ML-r2SCANh predicts that Hf3GeO8 [I-42m, No. 121] has a static εr of 22.9. ML-r2SCAN gives Zr14U2PdPt7 intermetallic [R3m, No. 160] a shear modulus G of 47.0 GPa. ML-r2SCAN gives the (111) surface of Ca3Sn [Pm-3m] an E_vac − EF of 3.11 eV. ML-r2SCAN gives the thorium cobalt germanide ThCoGe [P63/mmc, No. 194] an enthalpy of formation of -0.55 eV atom⁻¹. ML-r2SCAN predicts that a dilute Al impurity in face-centered cubic metallic rhodium has a solution enthalpy referenced to the pure solute element of -2.01 eV. ML-r2SCAN+rVV10 with HSE06 band edges predicts that the cubic Al(111)/cubic NaCl(100) contact, coincidence cell 3 (remark: this method failed a lab check) has an n-type Schottky barrier height of 2.77 eV. ML-r2SCAN predicts that Sc2CuPd3 intermetallic [I-4, No. 82] has a Drude plasma frequency of 3.93 eV. ML-HSE06 gives a (023) slab of RbKGeS3 [C2/m, No. 12] (from the bulk band edges) a VBM depth below vacuum of 5.43 eV. ML-r2SCAN gives RuSbH [P21/c, No. 14] (remark: without LO-TO splitting) a highest Γ-point phonon frequency of 1313 1/cm. ML-r2SCAN predicts that a (0001) slab of ordered Hg0.125Zn0.875O [P-6m2, No. 187] has an E_surf of 0.88 J m⁻². ML-r2SCAN with HSE06's shift predicts that tantalum strontium zirconium silicon oxide glass (Sr/(Ta+Sr+Zr+Si) = 0.23, Zr/(Ta+Sr+Zr+Si) = 0.12, Si/(Ta+Sr+Zr+Si) = 0.05) (remark: a learned potential made the glass; this method failed a lab check) has a predicted band gap energy by the Tauc method of 4.90 eV. ML-HSE06 predicts that Mg3Be8Al6Sn2N16 [P-3m1] has a predicted band-gap energy of 3.45 eV. ML-r2SCAN predicts that CaAg3Rh4O12 [Im-3] has a B0 of 208 GPa. ML-HSEsol gives the calcium scandium telluride CaSc4Te3 [I4/mcm, No. 140] a predicted band-gap energy of 0.00 eV. ML-HSE06 gives Se-Ge-Ga-Te glass (27 at.% Ge, 12 at.% Ga and 12 at.% Te, balance Se) (remark: a learned potential made the glass) a predicted energy gap excluding band tails of 1.91 eV. ML-HSE06 predicts that a (102) slab of ordered Ca0.75Ba0.25O [Pmmm, No. 47] (from the bulk band edges) has a VBM depth below vacuum of 4.25 eV. ML-r2SCAN+rVV10 gives tetragonal FePt(001) with a monoclinic Nb2O5(100) overlayer (remark: this method failed a lab check) a work of separation of 2.41 J m⁻². ML-r2SCAN predicts that a (11-1) slab of PdOF2 [P21/c, No. 14] (from the bulk band edges) has a VBM depth below vacuum of 7.56 eV. ML-r2SCAN gives the strontium zinc rhenium oxide Sr4ZnRe2O12 [F-43m, No. 216] a B0 of 123 GPa. ML-HSE06 gives Sr2NiSn intermetallic [P4/mmm, No. 123] a predicted band-gap energy of 0.00 eV. ML-r2SCAN+rVV10 gives a (010) slab of MoSO4 [Cc, No. 9] an E_surf of 0.81 J m⁻². an ML model of a dielectric-dependent hybrid+SOC gives YInO3/CaSnO3 on La0.5Bi0.5Ga0.75Sc0.25O3(001) (remark: this method failed a lab check) a valence-band edge of YInO3 above that of CaSnO3 of 1.08 eV. ML-r2SCAN predicts that a (001) slab of strontium chromium nickel oxide Sr4CrNiO8 [P42/mmc, No. 131] has an E_surf of 0.68 J m⁻². ML-r2SCAN gives the bismuth gold selenide BiAuSe2 [P2/m, No. 10] an electronic part of the relative permittivity (εel) of 13.3. ML-r2SCAN gives the cadmium holmium oxide CdHo2O4 [R-3, No. 148] a shear modulus G of 37.4 GPa. ML-r2SCAN+rVV10 predicts that a dilute Rh solute in Sb [C2/m] has a solution enthalpy referenced to the pure solute element of -0.10 eV. ML-r2SCAN+rVV10 with HSE06 band edges gives the PdTe2/ML GaSe junction (remark: this method failed a lab check) an n-type Schottky barrier height of 1.32 eV. ML-r2SCAN predicts that Y8PtCu2 [C2/m] has a shear modulus G of 25.0 GPa. ML-r2SCAN with HSE06's shift predicts that zinc magnesium lanthanum oxide glass (Mg/(Zn+Mg+La) = 0.31, La/(Zn+Mg+La) = 0.26) (remark: a learned potential made the glass; this method failed a lab check) has a predicted band gap energy by the Tauc method of 3.69 eV. ML-r2SCAN+rVV10, without spin-orbit coupling, over all directions gives the strontium technetium oxide Sr4TcO6 [R-3c, No. 167] an average electron effective mass of 5.1 mₑ. ML-r2SCAN predicts that Ge20Si4P15 [R-3] has a B0 of 40.6 GPa. ML-HSE06 predicts that S-site Cl in Sb2S2O [R-3m, No. 166] (remark: further charges may be stable) has a (0/-) defect level above the top of the valence band of 1.12 eV.